Please note that all values here are machine-learned estimates of the indicated method's results, not actual calculations or measurements. Some random noise has been added.

For reference, the surrogate HSE06 incremental binding energy (separate cluster and interstitial minus the combined complex, all neutral) for interstitial C trapped by a monovacancy with four N substituted in its first shell in Ge is 2.85 eV.
The short answer is that the surrogate HSE06 incremental binding energy (separate cluster and interstitial minus the combined complex, all neutral) for an extra Hf atom between lattice sites bound to a vacancy with one Te on neighbouring lattice sites in germanium is about 2.7 eV.
Property: neutral-pair binding energy (positive when the pair is more stable than its separate neutral parts); system: a single N interstitial in the first coordination shell of substitutional Ru on the Si site in SiGe, ordered as zinc blende (the real alloy is random); surrogate HSE06 value: 1.3 eV.
The trap binding energy (last interstitial only, all species neutral, positive if trapped) obtained with surrogate HSE06 for an extra Cr atom between lattice sites trapped by a complex of one vacancy and one Mg on adjoining lattice sites in Ge (Fd-3m) is about 2.2 eV.
According to surrogate HSE06, the defect-defect binding energy for the 1NN complex of Mg substituting for Si with Ni on a host lattice site in Si (Fd-3m) (remark: all defects neutral) equals 1.2 eV.
Applied to a complex of Ta at an interstitial site and Be on the Ge sublattice at nearest-neighbour separation in Ge (Fd-3m) (remark: all defects neutral), surrogate HSE06 gives the binding energy as 2.04 eV.
Within surrogate HSE06, the attachment energy (one extra neutral interstitial joining a neutral cluster, positive if bound) for interstitial Pd added to the vacancy-centred Mg3V cluster in Ge comes to 2.0 eV.
Note on a vacancy decorated with one Sn and two Te on adjacent substitutional sites in Si (Fd-3m) (remark: all defects neutral): total cluster binding energy with surrogate HSE06 is 6.4 eV.
Note on a single S interstitial with a substitutional Cr atom as its nearest neighbour in Ge: neutral-state binding energy with surrogate HSE06 is about 0.9 eV.
For the Zn-on-Ge substitution and substitutional Y on the Ge site in adjacent positions in the SiGe lattice, the binding energy (drop in energy from two distant neutral defects to one neutral pair) at the surrogate HSE06 level of theory is about 0.84 eV.
The surrogate HSE06 result for the total binding energy of the vacancy-centred AlSe3V cluster in germanium (remark: all defects neutral) is 6.8 eV.
For a defect pair in SiGe (F-43m) with a single Fe interstitial next to the La_Ge substitutional defect, the neutral-pair binding energy (positive when the pair is more stable than its separate neutral parts) at the surrogate HSE06 level of theory is 2.1 eV.
For a system consisting of the vacancy-dopant cluster Zn2Mg2V in germanium, the surrogate HSE06 total binding energy (energy released on assembling the neutral cluster from isolated neutral defects) is 3.77 eV.
